At the ML-r2SCAN+rVV10 level, amorphous AlGeOxNy (Al:Ge = 86:14, O:N = 78:22) (remark: a learned potential made the glass) shows an E-modulus of 168 GPa.
According to ML-HSE, monoclinic Li16Fe8AlLa7O32 [C2, No. 5] has a formation energy from the elements of -2.41 eV/atom.
At the ML-HSE level, the (010) face of orthorhombic ordered Mg0.5Zn0.5Te [Pmc2_1, No. 26] (from the bulk band edges) shows an ionization potential (IP) of 6.03 eV.
According to ML-r2SCAN+rVV10, amorphous SiAlYOxNy (Si:Al:Y = 68:25:7, O:N = 78:22) (remark: a learned potential made the glass) has an E_form of -2.60 eV/atom.